Surrogate-model predictions

- YPd3 (100) on a Ba2Nb5O9 (001) substrate: ML-predicted r2SCAN+rVV10 work of separation 2.5 J/m²
- Cmcm ZrSi(010) on P42/mnm TaO2(100): ML-predicted r2SCAN+rVV10 work of separation 1.45 J/m²
- LaZn5 (11-21) on a W2C (010) substrate: ML-predicted r2SCAN+rVV10 work of separation 3.65 J/m²
- HfB2 (0001) on a cubic TaN (100) substrate: ML-predicted r2SCAN+rVV10 work of separation 4.12 J/m²
- Cu3Au (111) on Mo5Si3 (101): ML-predicted r2SCAN+rVV10 (remark: this method has passed no lab check, and failed one on pairs that react) work of separation 3.27 J/m²
- ZrNi3 (0001) on a TbMg (110) substrate: ML-predicted r2SCAN+rVV10 work of separation 2.98 J/m²
- RuAl (110) on NiSi (011): ML-predicted r2SCAN+rVV10 (remark: this method has passed no lab check, and failed one on pairs that react) work of separation 3.61 J/m²
- CuAu(101) on B-ended ReB2(0001) (rhenium diboride structure): ML-predicted r2SCAN+rVV10 (remark: this method has passed no lab check, and failed one on pairs that react) work of separation 2.05 J/m²